Rough figures, taken from calculations and perturbed at random

At the approximate HSE06 level, C on O's site next to Zr on Hf's site in monoclinic HfO2 (P21/c) shows a +3/+1 charge-state transition energy above the VBM of 2.56 eV.